Surrogate-model predictions

We ran ML-r²SCAN+rVV10 on Hf5Si3 (0001) grown on CaAg (010) and found that its work of separation is 1.88 J/m².